Properties predicted by machine learning for known or invented materials (not calculations)

We ran ML-r²SCAN on Cu3Na3P2 in R-3m and found that its estimated electronic band gap is 0.69 eV.
When Cu3Si2 in R-3m is calculated with ML-r²SCAN, the estimated electronic band gap is 0.00 eV.
We ran an ML model of the study of a defect (r²SCAN, against HSE06's band edges) on interstitial Ti in MgCO3 in R-3c (remark: further charges may be stable) and found that its ΔHf of the defect at EF = E_VBM + Eg/2 in its most favorable growth limit is 5.17 eV.
We ran ML-r²SCAN+rVV10 on amorphous S44Te26Ga20Si10 (remark: a learned potential made the glass) and found that its E_form is -0.46 eV/atom.
When PbI2 monolayer supported on Pd(110) is calculated with ML-r²SCAN+rVV10 with HSE06 band edges (remark: this method failed a lab check), the Ec − EF at the interface is 0.88 eV.
When Cu2SbSe4 in P-42m is calculated with ML-r²SCAN, the ρ(300 K) is 67 μΩ-cm.
We ran ML-r²SCAN on MgNaO2Rb in C2/c and found that its CBM effective mass is 0.39 mₑ.
When chalcopyrite CuFeSe2 (300 K) is calculated with ML-r²SCAN, the kL (no isotope scattering) is 7.6 W/m-K.